Rough figures, taken from calculations and perturbed at random

Formula & Case & Method & Transition level above valence band (+2/+1) [eV] \\
\hline
ferroelectric orthorhombic hafnium dioxide & complex formed by interstitial O and H at an interstitial site & approximate HSE06 & 0.15 \\